Crystal & Symmetry & Functional & Result \\
\hline
AuC$_{2}$SbZr$_{4}$ & P$\bar{6}$m2 & ML-DFT (r2SCAN) & lightness in the CIE L*a*b* color space 74.1 \\
B$_{2}$S$_{3}$ (11$\bar{1}$) surface & C2 & ML-DFT (r2SCAN) & mean of the two principal surface stresses (tension positive) -0.13 N/m \\
Al$_{5}$Ni$_{4}$O$_{14}$P & Cc & ML-DFT (r2SCAN) & zero-point vibrational energy (ZPVE) 86 meV/atom \\
NiNb3O6 & Ia-3 & ML-DFT (r2SCAN) & spontaneous magnetization 0.042 T \\
B$_{8}$Na$_{2}$Y$_{5}$ & P$\bar{3}$m1 & ML-DFT (r2SCAN) & ρλ product along the best axis 18.4 ×10⁻¹⁶ Ω m² \\
RhZn4 & I4/m & ML-DFT (r2SCAN) & ε′(633 nm) -2.4 \\
Rb2Ru2Ge2O7 & P212121 & ML-DFT (r2SCAN) & non-SOC r2SCAN band gap 1.55 eV \\
Au$_{3}$Mg$_{4}$Pd & R$\bar{3}$m & ML-DFT (r2SCAN) & imaginary part of the dielectric constant due to interband transitions at 2 eV 13.4 \\